# Machine-learning estimates for real and hypothetical materials (not calculations)

At the ML-r2SCAN level, cubic ZrSc2Al3CuNiPt (Fm-3m, no. 225) shows an incompressibility of 130 GPa.
According to ML-r2SCAN+rVV10, triclinic Ca4CoHf5Ti5SbO28 (P1, no. 1) has an incompressibility of 168 GPa.
At the ML-r2SCAN+rVV10 level, monoclinic Rb3MnSc3S8 (C2/m, no. 12) shows an incompressibility of 45.2 GPa.
At the ML-r2SCAN level, orthorhombic CrCoAl12 (Amm2, no. 38) shows an incompressibility of 108 GPa.
At the ML-r2SCAN level, monoclinic Y4Hf2CN2O2 (C2/m, no. 12) shows an incompressibility of 160 GPa.
According to ML-r2SCAN, tetragonal Cu16B15PS32 (P-4, no. 81) has an incompressibility of 115 GPa.
According to ML-r2SCAN, YMn4Se8 (R-3m) has an incompressibility of 39.8 GPa.
At the ML-r2SCAN level, orthorhombic MnFeSi5 (Imma, no. 74) shows an incompressibility of 173 GPa.
According to ML-r2SCAN, cubic Ba7Sr3Ga9Pt6Au (F-43m, no. 216) has an incompressibility of 48.5 GPa.
At the ML-r2SCAN level, rhombohedral Hf3Ti2C2 (R-3m, no. 166) shows an incompressibility of 144 GPa.
According to ML-r2SCAN+U, tetragonal Li4Ge9O20 (I41/a, no. 88) has an incompressibility of 97 GPa.
According to ML-r2SCAN+rVV10, tetragonal CuSbAs2 (P-4m2, no. 115) has an incompressibility of 70 GPa.
According to ML-r2SCAN, Sc3ZrBN3 (P-1) has an incompressibility of 185 GPa.
At the ML-r2SCAN level, triclinic KVO2(IO3)2 (P-1, no. 2) shows an incompressibility of 25.8 GPa.
At the ML-r2SCAN+U level, Sr4YGaCo2O10 (C2/m) shows an incompressibility of 123 GPa.
At the ML-r2SCAN level, MgCdO2 (Cm) shows an incompressibility of 115 GPa.